Predictions of a model fitted to DFT for known or invented materials

Co(PF6)2 [P-1] by ML-r2SCAN+U+rVV10 and HSE06 -> total (electronic + ionic) dielectric constant 4.00
MgMn2InP4O14 [Pm] by ML-r2SCAN+U and HSE06 -> total (electronic + ionic) dielectric constant 7.7
calcium nitride chloride [Fd-3m] by ML-DFT-r2SCAN -> total (electronic + ionic) dielectric constant 13.4
Sr3TeS2 [P-3m1] by ML-r2SCAN+rVV10 and PBEsol+U -> total (electronic + ionic) dielectric constant 11.1
NASICON-type RbSn2(PO4)3 by ML-DFT-r2SCAN -> total (electronic + ionic) dielectric constant 7.0
francium sodium tantalum oxide FrNa2TaO4 [P2_1/c] by ML-DFT-r2SCAN -> total (electronic + ionic) dielectric constant 7.4
Ge3ZrO8 [I-42m] by ML-DFT-r2SCAN -> total (electronic + ionic) dielectric constant 15.0
SrBi2ZrO6 [Pbcn] by ML-DFT-r2SCAN -> total (electronic + ionic) dielectric constant 27.0
strontium hafnium oxide Sr2Hf3O8 [C2/m] by ML-r2SCAN0 -> total (electronic + ionic) dielectric constant 12.8
Ge5Hf4ZrO15 [P2] by ML-DFT-r2SCAN -> total (electronic + ionic) dielectric constant 14.6
Zr3Mn8Zn4O24 [Pmn21] by ML-r2SCAN+U -> total (electronic + ionic) dielectric constant 17.1
barium ruthenium oxide Ba2RuO6 [Fm-3m] by ML-r2SCANh -> total (electronic + ionic) dielectric constant 18.1
Ba2PbO4 [Pbam] by ML-DFT-r2SCAN -> total (electronic + ionic) dielectric constant 17.9
titanium lead tungsten oxide TiPbWO6 [Cc] by ML-r2SCANh -> total (electronic + ionic) dielectric constant 51.3
GePtO4 [Pbcn] by ML-DFT-r2SCAN -> total (electronic + ionic) dielectric constant 14.3
zinc bismuth nitride Zn6BiN5 [P6_3/mcm] by ML-DFT-r2SCAN -> total (electronic + ionic) dielectric constant 27.8
SiB4O8 [Pba2] by ML-DFT-r2SCAN -> total (electronic + ionic) dielectric constant 6.10
Cs2Hf3O6(O2) [Pmmn] by ML-r2SCAN0 -> total (electronic + ionic) dielectric constant 9.4
lithium calcium yttrium selenide LiCa2YSe4 [P2/m] by ML-HSEsol -> total (electronic + ionic) dielectric constant 15.7
Co2Cr(SO4)F3 [P-1] by ML-r2SCAN+U and HSE06 -> total (electronic + ionic) dielectric constant 6.7
NiTi2O5 [C2/c] by ML-r2SCAN, with HSE06's ε∞ -> total (electronic + ionic) dielectric constant 28.7
strontium zinc sulfide SrZnS2 [Pmn2_1] by ML-r2SCANh -> total (electronic + ionic) dielectric constant 11.3
PtC4N6 [P4_2/mnm] by ML-r2SCAN and HSE06 -> total (electronic + ionic) dielectric constant 3.62
FeBi(BO3)2 [R-3] by ML-r2SCAN+U, with HSE06's ε∞ -> total (electronic + ionic) dielectric constant 22.6